# A fitted model's guesses for materials that may not exist

Q: What does ML-r²SCAN give for VRhGa2 (P-3m1)?
A: The abs((N_↑ − N_↓)/(N_↑ + N_↓)) at EF is 0.2 %.

Q: What does ML-r²SCAN give for AlCrIr2O8 (Cmmm)?
A: The abs((N_↑ − N_↓)/(N_↑ + N_↓)) at EF is 2.0 %.